README: all listed values are machine-learned estimates of what the stated method would give and should not be cited as calculations or measurements. Some random noise has been added.

Applied to H on the O sublattice and one Na atom in an interstitial position on neighbouring sites in crystalline InGaZnO4, with Ga and Zn ordered in rows, ML-HSE06 gives the pair stabilization energy (energy saved by combining two neutral defects into a neutral complex) as 1.0 eV.
ML-r2SCAN | the Nb(110)/MgTiO3(10-14) (ilmenite structure) junction incorporating 5.3e14 atoms/cm² of H (remark: not checked against measurements) | interfacial work of separation | 1.2 J/m²
In ML-HSE06, the pair stabilization energy (energy saved by combining two neutral defects into a neutral complex) associated with polar orthorhombic HfO2 with the Fe-on-Hf substitution sitting right next to S at a site normally held by O is 2.3 eV.
As for one F atom in an interstitial position at the junction of Pb and Si(001) (remark: an idealized interface), the best-site segregation energy with ML-r2SCAN comes out at about -2.7 eV.
For the binding energy (separated minus paired, all defects neutral) for a single Sb atom replacing F and the W_i defect side by side in CaF2 (Fm-3m), the ML-HSE06 value is 4.5 eV.
The ML-HSE06 data give the binding energy (energy released when two neutral defects form a neutral pair) for a single Mo adatom paired with Ti substituting for Mo at nearest-neighbour distance in monolayer MoSe2 as 1.2 eV.
Using ML-HSE06, we find that the pair binding energy for the first-neighbour pair formed by Y occupying one Si site and interstitial Al in silicon (remark: all defects neutral) is 2.6 eV.
Checked the ML-r2SCAN+rVV10 film-substrate work of separation (including relaxation, with the impurity remaining on the surface where it is more stable) for the Au(001)/VC(001) (rock salt structure) interface after the addition of N at 1/4 monolayer coverage (remark: this method has passed no lab check, and failed one on pairs that react) and got 1.1 J/m2.
For the pairing energy (isolated neutral defects minus neutral pair, positive if bound) of a complex of Zr at an interstitial site and an extra S atom between lattice sites at nearest-neighbour separation in HfSiO4 (I41/amd), ML-HSE06 yields 5.67 eV.
Estimated pair dissociation energy (energy needed to split the neutral pair into isolated neutral defects) for SiGe (F-43m) containing S at a site normally held by Si and W substituting for Ge as nearest neighbours (ML-HSE06): 2.3 eV.
In this work, the binding energy (separated minus paired, all defects neutral) for a defect pair in bulk hexagonal BN with the Cd-on-B substitution next to an interstitial Al atom at the ML-HSE06 level is about 8.5 eV.
The ML-r2SCAN value of the interface segregation energy for an extra Cr atom between lattice sites at the junction of NiGa and SiGe(001) (remark: an idealized interface) is -2.4 eV.
Our ML-HSE06 estimate of the pair dissociation energy (energy needed to split the neutral pair into isolated neutral defects) for a substitutional H atom next to interstitial Pt in Ge (Fd-3m) is 3.1 eV.
This section concerns Si (Fd-3m) containing interstitial B attached to a cluster of four N substituted next to a vacancy, whose interstitial binding energy (relative to the existing neutral cluster and a distant neutral interstitial, positive if bound) in ML-HSE06 is 3.2 eV.
The impurity-modified work of separation obtained with ML-r2SCAN for a layer of Nb(110) on a substrate of Ta2B(101) (CuAl2 structure) with an amount of Mg equivalent to 0.83 ML sandwiched between them (remark: not checked against measurements) is about 2.2 J/m².
The interface segregation energy (lowest-energy interface site minus semiconductor bulk site) for interstitial Cr at the plane of contact between LaNi3 and Si(111) (remark: an idealized interface), according to ML-r2SCAN, is -1.3 eV.
Density functional theory with ML-r2SCAN puts the interfacial segregation energy (energy at the preferred interface site, taking the semiconductor interior as zero) for Cu at an interstitial site sitting between the CoSi2 film and the Si(111) surface (remark: an idealized interface) at about -0.78 eV.
Density functional theory with ML-r2SCAN puts the relaxed work of separation for a film of TiN(001) on ReB2(11-20) (rhenium diboride structure) with Ti at 0.42 monolayer coverage at the interface (remark: not checked against measurements) at 2.42 J/m2.
